# Output of a DFT surrogate for possibly hypothetical materials (not calculations)

compound  space group  system  theory  remark  result
Re(0001)/Pb-terminated PbTiO3(100) stack  -  -  ML-r²SCAN+rVV10 with HSE06 band edges  -  φBn 0.89 eV
HgGa4Sb4Te  R3m  interstitial O atom (O_i)  an ML model of the study of a defect (r²SCAN, against HSE06's band edges)  further charges may be stable  E_f(defect) at EF = (EV + EC)/2 for the most favorable chemical potentials 1.79 eV
monolayer GaTe on TiSe2  -  -  ML-r²SCAN+rVV10 with HSE06 band edges  this method failed a lab check  φBn 1.67 eV
K0.5Na0.5TaO3/KTa0.25Sb0.75O3 heterojunction on a (001) KTaO3 substrate  -  -  an ML model of a dielectric-dependent hybrid+SOC  this method failed a lab check  conduction band offset of KTa0.25Sb0.75O3 with respect to K0.5Na0.5TaO3 -1.16 eV
KInSnSi4P2  P3m1  -  ML-r²SCAN+rVV10  -  ΔEf -0.20 eV per atom
amorphous HfO2/Be3W interface  -  -  ML-r2SCAN  a learned potential made the glass  work of separation W_sep without relaxation 3.38 J m⁻²
Mg3HgTe3Se  I-4  -  ML-r2SCAN  -  predicted electronic band gap 1.90 eV
amorphous Ge18Te28Se54 (at.%)  -  -  an ML model of a learned potential  -  mass per unit volume 4.53 g/cm^3
Rh(111)/NaTaO3(120) stack  -  -  ML-r²SCAN+rVV10 with HSE06 band edges  -  φBn 0.72 eV
SrSn5O8  P4_332  -  ML-r2SCAN  -  predicted electronic band gap 2.26 eV
amorphous Zn77Sn16Al7 oxide  -  -  ML-r²SCAN+rVV10  a learned potential made the glass  formation energy E_f -1.72 eV per atom
Ir(111) on ZnF2(110) (rutile structure)  -  -  ML-r²SCAN+rVV10 with HSE06 band edges  -  φBn 2.04 eV
Be2Si2AsP3  C2  Cr incorporated on the Be sublattice (Cr_Be), growth conditions most conducive to defect formation  ML-r²SCAN with HSE06 band edges  further charges may be stable  midgap formation energy 1.39 eV
amorphous Si24Sb45Te31 (at.%)  -  -  ML-r²SCAN+rVV10  a learned potential made the glass  tensile modulus 29.3 GPa
amorphous Ge47Ga7As8S16Te22  -  -  ML-r²SCAN+D3  a learned potential made the glass  predicted band gap excluding tail states 1.20 eV
Ag2SnTeS2  Imm2  Al on Sn's site  ML-r²SCAN+rVV10 with HSE06 band edges  further charges may be stable  acceptor ionization energy (0/-) 0.05 eV
orthorhombic MoO3(100)/rock-salt KF(100) heterointerface  -  -  ML-r²SCAN+rVV10 with HSE06 band edges  -  valence band offset of MoO3 with respect to KF -1.18 eV
Cu2Sb contact to AlGaN2(0001)  -  -  ML-r2SCAN  -  interfacial energy per unit area (γ_int) 1.35 J m⁻²
rhombohedral Ba3Nb2O8(0001)/rock-salt MgO(100) heterointerface  -  -  ML-r²SCAN+rVV10 with HSE06 band edges  -  valence band offset of Ba3Nb2O8 with respect to MgO -1.15 eV
Ca3In2Si3O12  Ia-3d  Mg incorporated on the In sublattice (Mg_In), growth conditions most conducive to defect formation  ML-r²SCAN with HSE06 band edges  further charges may be stable  midgap formation energy -0.08 eV
Na16Hg3Te8  I4/mmm  -  ML-r²SCAN+rVV10  -  compression modulus 22.1 GPa
monoclinic InNbO4(110) on top of cubic CaTe(100)  -  -  ML-r²SCAN+rVV10  this method failed a lab check  work per unit area to separate the interface into two free surfaces 0.77 J m⁻²
V2AlSb3  P-4m2  -  ML-r2SCAN  -  ρ(300 K) 69 μΩ·cm
Na2LiTaNb2O6  P-6m2  -  ML-HSE06  -  predicted electronic band gap 2.27 eV